Cs15Y6Al2Au20 (I-4m2, no. 119)
functional: ML-r²SCAN
interband imaginary permittivity ε″ at 5 eV: 3.90

SrMg6Zn2 (P4/mmm, no. 123)
functional: ML-r²SCAN
interband imaginary permittivity ε″ at 5 eV: 1.29

Sc5SnSe4 (I4/m, no. 87)
functional: ML-r²SCAN
interband imaginary permittivity ε″ at 5 eV: 7.07

Ca2Pd3AuBi4 (P-4m2, no. 115)
functional: ML-r²SCAN+rVV10
interband imaginary permittivity ε″ at 5 eV: 6.83